Hf2Te (001)/PrMg (100) interface
functional: ML-r2SCAN+rVV10
shortest distance across: 3.06 Å